Machine-learned estimates follow: all values approximate what the named method would give, and none is a calculation or measurement. Some random noise has been added.

The ML-predicted r2SCAN+rVV10 value of the work of separation after relaxation for Ag(001) bonded to HfSi(111) with an amount of boron equivalent to 1/3 ML in between (remark: this method has passed no lab check, and failed one on pairs that react) is 2.50 J/m².
The ML-predicted r2SCAN+rVV10 work of separation (relaxed, with the impurity staying on whichever surface gives the lower energy) for K(110) on TaN-terminated tungsten carbide-structured TaN(101̄1) with 4.9 atoms/nm² of fluorine where the two meet (remark: this method has passed no lab check, and failed one on pairs that react) is 1.22 J/m².
This section concerns the In(101)/Mo-terminated Mo₂B(001) junction incorporating 8.7 atoms/nm² of boron (remark: not checked against measurements), whose relaxed separation work (lower of the values for leaving the impurity on the film or on the substrate) in ML-predicted r2SCAN is about 1.1 J/m².
Using ML-predicted r2SCAN+rVV10, we find that the separation energy per unit area (after relaxation, impurity kept on the side that minimizes the energy) for YF₃(010) coated with TiN(001), with 0.29 ML of carbon at the boundary (remark: this method failed a lab check: a work of adhesion's change between two substrates) is 0.7 J/m².
For Bi(0001) on W-terminated W₂B(001) with hydrogen at an areal density of 8.1 nm^-2 between them (remark: not checked against measurements), the interfacial work of separation expected from ML-predicted r2SCAN is 1.3 J/m².
Next is the Sr(001)/ZrC(001) interface after the addition of chlorine at 12.5 atoms per nm² (remark: this method has passed no lab check, and failed one on pairs that react), where ML-predicted r2SCAN+rVV10 puts the interfacial work of separation at about 0.6 J/m².
Checked the ML-predicted r2SCAN+rVV10 separation energy per unit area (after relaxation, impurity kept on the side that minimizes the energy) for Sr(111)/TaN-terminated Ta₂N(1̄21̄1) with boron at a dose of 4.9e14 cm^-2 between film and substrate (remark: this method has passed no lab check, and failed one on pairs that react) and got 2.51 J/m².
